Surrogate-model predictions

monoclinic HfO2, substitutional niobium on the hafnium site neighboring substitutional carbon on the hafnium site (Nb_Hf–C_Hf) / ML-estimated HSE06 / pairing energy (energy released on pairing) for C_Hf′′ + Nb_Hf′ ⇌ (C_Hf-Nb_Hf)′′′: 0.38 eV
3C-SiC, oxygen interstitial neighboring substitutional tin on the carbon site (O_i–Sn_C) / ML-estimated HSE06 / pairing energy (energy released on pairing) for Sn_C^× + O_i^× ⇌ (Sn_C-O_i)^×: 0.11 eV
baddeleyite (ZrO2), substitutional selenium on the oxygen site neighboring substitutional carbon on the oxygen site (Se_O–C_O) / ML-predicted HSE06 / pairing energy (energy released on pairing) for C_O^•••• + Se_O^× ⇌ (C_O-Se_O)^••••: 0.99 eV
corundum (Al2O3), chromium interstitial neighboring substitutional silicon on the aluminum site (Cr_i–Si_Al) / estimated HSE06 / pairing energy (energy released on pairing) for Si_Al′′ + Cr_i′ ⇌ (Si_Al-Cr_i)′′′: 1.86 eV
2H-MoS2 (#194), carbon interstitial neighboring substitutional iodine on the sulfur site (C_i–I_S) / estimated HSE06 / pairing energy (energy released on pairing) for I_S^• + C_i^• ⇌ (I_S-C_i)^••: -0.49 eV
alpha-quartz SiO2, copper interstitial neighboring substitutional beryllium on the silicon site (Cu_i–Be_Si) / ML-predicted HSE06 / pairing energy (energy released on pairing) for Be_Si^× + Cu_i^• ⇌ (Be_Si-Cu_i)^•: 3.18 eV
c-In2O3, manganese interstitial neighboring the manganese interstitial (Mn_i–Mn_i) / surrogate HSE06 / pairing energy (energy released on pairing) for EF at the CBM: 0.63 eV